According to ML-r2SCAN+rVV10, Ga2Te3 (P21/c) has an estimated minimum vertical band gap in the presence of SOC of 1.09 eV.
At the ML-DFT (r2SCAN) level, Mg4VO5 (P63/mmc) shows an estimated minimum vertical band gap in the presence of SOC of 1.95 eV.
At the ML-r2SCAN+rVV10 level, CuZnGaSe3 (C222) shows an estimated minimum vertical band gap in the presence of SOC of 0.54 eV.
According to ML-r2SCAN+rVV10, Tl2SnBrF5 (I4mm) has an estimated minimum vertical band gap in the presence of SOC of 3.79 eV.
According to ML-hybrid DFT (HSE06), rhombohedral Mg3Zr3PdO11 (R-3m) has an estimated minimum vertical band gap in the presence of SOC of 3.43 eV.
At the ML-hybrid DFT (HSE06) level, trigonal KSrLaCl6 (P-31c) shows an estimated minimum vertical band gap in the presence of SOC of 6.58 eV.
According to ML-hybrid DFT (HSE06), cubic MgTiRhAl (F-43m) has an estimated minimum vertical band gap in the presence of SOC of 1.70 eV.
At the ML-DFT (r2SCAN) level, rhombohedral HgIn4P4Se (R3m) shows an estimated minimum vertical band gap in the presence of SOC of 0.54 eV.
At the ML-hybrid DFT (HSE06) level, tetragonal CsBa2Nb3O10 (P4/mmm) shows an estimated minimum vertical band gap in the presence of SOC of 3.17 eV.
According to ML-hybrid DFT (HSE06), hexagonal Ba3ZnTeIrO8 (P63/mmc) has an estimated minimum vertical band gap in the presence of SOC of 1.31 eV.
According to ML-r2SCAN+rVV10, YbSiPbCl8 (P42/nnm) has an estimated minimum vertical band gap in the presence of SOC of 0.32 eV.
At the ML-hybrid DFT (HSE06) level, tetragonal PbBi2Nb2O9 shows an estimated minimum vertical band gap in the presence of SOC of 3.40 eV.
At the ML-hybrid DFT (HSE06) level, orthorhombic K2BiMoO4(PO4) (Ibca) shows an estimated minimum vertical band gap in the presence of SOC of 4.59 eV.
According to ML-hybrid DFT (HSE06), orthorhombic Ba3TaAs3O (Pnma) has an estimated minimum vertical band gap in the presence of SOC of 1.66 eV.
At the ML-hybrid DFT (HSE06) level, triclinic C4H4ClCuN2S (P-1) shows an estimated minimum vertical band gap in the presence of SOC of 2.25 eV.
At the ML-r2SCAN+rVV10 level, monoclinic Tl3Ba2PaTe6 (C2/m) shows an estimated minimum vertical band gap in the presence of SOC of 0.94 eV.
According to ML-r2SCAN+rVV10, monoclinic Na2CdTeS (C2/m) has an estimated minimum vertical band gap in the presence of SOC of 1.76 eV.
According to ML-DFT (r2SCAN), orthorhombic Ca2ZnPbF8 (Cmmm) has an estimated minimum vertical band gap in the presence of SOC of 4.84 eV.
At the ML-DFT (r2SCAN) level, monoclinic KS2BrO8 (C2/m) shows an estimated minimum vertical band gap in the presence of SOC of 3.18 eV.
According to ML-r2SCAN+rVV10, In3GaS4 (P21/m) has an estimated minimum vertical band gap in the presence of SOC of 1.60 eV.
According to ML-r2SCAN+rVV10, monoclinic Rb2AcBiS4 (P2/m) has an estimated minimum vertical band gap in the presence of SOC of 2.02 eV.
At the ML-r2SCAN+rVV10 level, HgHfO2 (R-3m) shows an estimated minimum vertical band gap in the presence of SOC of 0.86 eV.
At the ML-r2SCAN+rVV10 level, CsMgAlSb2 (C2/m) shows an estimated minimum vertical band gap in the presence of SOC of 1.03 eV.
According to ML-hybrid DFT (HSE06), C8H12BGaZnN4S2 (C2/m) has an estimated minimum vertical band gap in the presence of SOC of 4.33 eV.
According to ML-hybrid DFT (HSE06), triclinic BaIn8Hg7P8O40 (P-1) has an estimated minimum vertical band gap in the presence of SOC of 3.27 eV.
According to ML-hybrid DFT (HSE06), InAl2As3 (P3m1) has an estimated minimum vertical band gap in the presence of SOC of 1.69 eV.
At the ML-DFT (r2SCAN) level, tetragonal Ti2Rh2InBi (I-42d) shows an estimated minimum vertical band gap in the presence of SOC of 0.78 eV.
At the ML-DFT (r2SCAN) level, orthorhombic LiCdInO3 (Imm2) shows an estimated minimum vertical band gap in the presence of SOC of 1.70 eV.
At the ML-DFT (r2SCAN) level, triclinic Bi6Sn3MoO18 (P1) shows an estimated minimum vertical band gap in the presence of SOC of 2.38 eV.
According to ML-GW (G₀W₀@r2SCAN), AgFC4N4 (P-43m) has an estimated minimum vertical band gap in the presence of SOC of 6.83 eV.
At the ML-hybrid DFT (HSE06) level, SrMn2Br6 (R-3m) shows an estimated minimum vertical band gap in the presence of SOC of 4.57 eV.
According to ML-hybrid DFT (HSE06), KTlCl3 (R-3) has an estimated minimum vertical band gap in the presence of SOC of 2.87 eV.